Estimates, from a fitted model

ML-estimated lattice constant a [Å]:
hexagonal CsMnPH₁₂O₁₀ (space group P6₃mc), 9.3
cubic La₃YIr₃ (space group I4̄3d), 10.1
Ce2Ir4Mg17 (space group I-42m), 9.9
hexagonal BaHfTi₃O₉ (space group P6̄c2), 6.23
tetragonal NiCu₉Sn₄ (space group I4/mcm), 6.9
ZnIF (space group P4/nmm), 4.18
tetragonal LaFe₂BrO₄ (space group P4/mmm), 4.11
trigonal Eu₀.₉K₀.₁Mn₂As₂ (space group P3̄m1), 4.25
tetragonal Al₂Ba₄I₅O₄ (space group I4/m), 8.1
tetragonal Mg₁₂Co (space group I4/mmm), 9.7
tetragonal KZnAgSe₂ (space group I4/mmm), 4.65
Ce5Zn0.9Ga0.1Sn3 (space group P63/mcm), 10.0
tetragonal GdNiPO (space group P4/nmm), 3.88
cubic Mg₀.₈₆Cu₀.₁₄Cr₂S₄ (space group Fd3̄m), 10.5
hexagonal H₇CoC₃BrO₆ (space group P6₃), 9.8
hexagonal Ti₂BP₃Te₁₂ (space group P6₃/m), 10.7
tetragonal Li₀.₂₄Ag₀.₇₆GaSe₂ (space group I4̄2d), 6.05
cubic PPtS (space group P2₁3), 6.00
CeNb2 (space group Fd-3m), 8.0
CsSn0.21Ge0.79Br3 (space group R3m), 8.2
cubic TaBSn (space group F4̄3m), 4.96
trigonal In₂.₁₉Sb₀.₇₃Te₁.₀₁Pb₀.₀₂Se₁.₇₃S₀.₃₂ (space group P3̄m1), 6.19
hexagonal CdNi₃ (space group P6₃/mmc), 4.29
cubic Ca₃.₆Pr₀.₄Bi₃ (space group I4̄3d), 10.3
trigonal Ir₀.₉₉Pt₀.₀₁Se₂ (space group P3̄m1), 3.78
PrZn3As3 (space group P63/mmc), 4.25
rhombohedral Rb₄HgP₂ (space group R3̄m), 5.81
rhombohedral MgGa₂Se₂S₂ (space group R3̄m), 3.84
Y2HgS4 (space group Fd-3m), 11.1
cubic ErNi₂Sn (space group Fm3̄m), 6.3
rhombohedral BTe (space group R3̄m), 3.77
cubic MnSi₀.₈₈Ge₀.₁₂ (space group P2₁3), 5.21